{"formula": "a-SiO2–Nb2O5 (93.6 mol% SiO2, 6.4 mol% Nb2O5)", "xc": "ML-r²SCAN", "remark": "a learned potential made the glass", "static relative permittivity": 4.51}
{"formula": "a-Fe57Si43 (at.%, mass density 2.385 g cm⁻³)", "xc": "ML-r²SCAN", "remark": "a learned potential made the glass", "static relative permittivity": 15.5}
{"formula": "a-(B2O3)0.479(Al2O3)0.202(TiO2)0.319", "xc": "ML-r²SCAN", "remark": "a learned potential made the glass", "static relative permittivity": 6.81}
{"formula": "amorphous Ge34P25W24Si17 oxide", "xc": "ML-r²SCAN", "remark": "a learned potential made the glass", "static relative permittivity": 6.15}
{"formula": "a-Ge17Si15Te48S20 (at.%)", "xc": "ML-r²SCAN", "remark": "a learned potential made the glass", "static relative permittivity": 13.9}
{"formula": "a-Ag25Ta16Si11S48 (at.%)", "xc": "ML-r²SCAN", "remark": "a learned potential made the glass", "static relative permittivity": 15.0}
{"formula": "amorphous In40Ga31Zn29 oxide", "xc": "ML-r²SCAN", "remark": "a learned potential made the glass", "static relative permittivity": 14.0}
{"formula": "amorphous Al55Ba27Bi18 oxide", "xc": "ML-r²SCAN", "remark": "a learned potential made the glass", "static relative permittivity": 11.9}
{"formula": "a-Fe39C61 (at.%, mass density 2.301 g cm⁻³)", "xc": "ML-r²SCAN", "remark": "a learned potential made the glass", "static relative permittivity": 15.2}
{"formula": "a-Ge15Te48Se30S7 (at.%)", "xc": "ML-r²SCAN", "remark": "a learned potential made the glass", "static relative permittivity": 18.3}
{"formula": "a-Si60N29O5H6 (at.%, mass density 1.671 g cm⁻³)", "xc": "ML-r²SCAN", "remark": "a learned potential made the glass", "static relative permittivity": 8.3}
{"formula": "a-Hf0.9La0.1O1.23N0.48", "xc": "ML-r²SCAN", "remark": "a learned potential made the glass", "static relative permittivity": 23.0}
{"formula": "amorphous Te56In44 oxide", "xc": "ML-r²SCAN", "remark": "a learned potential made the glass", "static relative permittivity": 17.1}
{"formula": "a-Hf0.83Ba0.09Sc0.08O0.75N0.75", "xc": "ML-r²SCAN", "remark": "a learned potential made the glass", "static relative permittivity": 22.7}
{"formula": "a-Al0.54Hf0.46O0.78N0.64", "xc": "ML-r²SCAN", "remark": "a learned potential made the glass", "static relative permittivity": 16.0}
{"formula": "a-Hf0.97Al0.03O1.14N0.56", "xc": "ML-r²SCAN", "remark": "a learned potential made the glass", "static relative permittivity": 23.0}